Properties predicted by machine learning for known or invented materials.

compound	space group	functional	energy of the next conduction band above the lowest one [eV]
K$_3$Lu(PO$_4$)$_2$ (potassium lutetium double phosphate)	P$\bar{3}$m1	ML-DFT-r2SCAN	1.00
SnIn$_2$CS$_2$	Fmm2	ML-r2SCAN+rVV10	0.66
NaBrCl$_4$	C2/c	ML-r2SCAN+rVV10	0.02
trigonal TlPbSbCl6	P-31c	ML-r2SCAN+rVV10	0.02
BiOF (bismuth oxyfluoride)	Pbca	ML-r2SCAN+rVV10	0.11
CaSHI	P6$_3$mc	ML-r2SCAN+rVV10	0.11
Pb8F5BrCl3N3	P21/m	ML-r2SCAN+rVV10	0.20
rhombohedral NaTl2SbCl6	R-3	ML-r2SCAN+rVV10	0.47
Hf$_4$H$_6$CaN$_6$O$_8$P$_2$	P2$_1$/c	ML-r2SCAN+rVV10	0.03
SbTeO$_3$I	Pbam	ML-r2SCAN+rVV10	0.01
Fe$_3$Nd$_3$Sr$_2$Te$_3$As$_7$O$_{12}$	P$\bar{1}$	ML-DFT-r2SCAN	0.17
C$_{13}$H$_{16}$N$_4$O$_4$Se	P$\bar{1}$	ML-r2SCAN+rVV10	0.07
SbHfI$_5$	Immm	ML-r2SCAN+rVV10	0.22
Ti$_3$LiNaO$_7$	Fmmm	ML-DFT-r2SCAN	0.11
monoclinic Rb3KS3	C2/m	ML-r2SCAN+rVV10	0.63
RbCO$_3$	C2/c	ML-DFT-r2SCAN	0.01
RhCsSeS	P4$_2$/mnm	ML-DFT-r2SCAN	0.10
C$_4$H$_{14}$Cl$_2$NO$_8$Sm	P2$_1$	ML-r2SCAN+rVV10	0.03
Np$_2$AgRb$_3$O$_9$	P$\bar{3}$m1	ML-DFT-r2SCAN	0.17
Cu2InAlS4	I-42m	ML-DFT-r2SCAN	1.42
CuRbCs$_4$O$_2$Se	P4/mmm	ML-r2SCAN+rVV10	0.85
K3Zn2SbO6	C2/m	ML-DFT-r2SCAN	3.16
Pt4Br7F9	Pm	ML-DFT-r2SCAN	0.09
PtNbTeBr$_2$	Pm	ML-r2SCAN+rVV10	0.32
ScY$_2$RbCs$_2$O$_6$	P2$_1$/m	ML-DFT-r2SCAN	0.33
AlCaNaF$_6$	Cc	ML-DFT-r2SCAN	1.46
LaNa$_3$Te$_3$	R$\bar{3}$	ML-r2SCAN+rVV10	0.04
ordered Na$_{0.5}$Li$_{0.5}$Al$_5$Se$_8$	P3m1	ML-DFT-r2SCAN	0.18
CaRbBrF$_2$	P2$_1$/m	ML-r2SCAN+rVV10	1.21
GdEuICl$_5$	C2/c	ML-DFT-r2SCAN	1.54
VMgSbO$_6$	P$\bar{3}$1c	ML-DFT-r2SCAN	0.02
TaAlCd$_2$O$_6$	P2$_1$	ML-DFT-r2SCAN	1.15